According to ML-r²SCAN with HSE06 band edges, interstitial H in Cu2Al2TeSe3 [C2] (remark: further charges may be stable) has a charge-state transition level (−1/0) referenced to the VBM of 0.88 eV.
At the ML-r²SCAN with HSE06 band edges level, Y on Hf's site in HfO2 [P21/c] (remark: further charges may be stable) shows a charge-state transition level (−1/0) referenced to the VBM of 0.66 eV.
According to ML-r²SCAN with HSE06 band edges, a Na dopant on a Ba site in alpha-BaSnP2O8 (remark: further charges may be stable) has a charge-state transition level (−1/0) referenced to the VBM of 1.52 eV.
According to ML-r²SCAN+rVV10 with HSE06 band edges, a Cs vacancy defect in cesium hexachloroplatinate [Fm-3m, No. 225] (remark: further charges may be stable) has a charge-state transition level (−1/0) referenced to the VBM of 1.14 eV.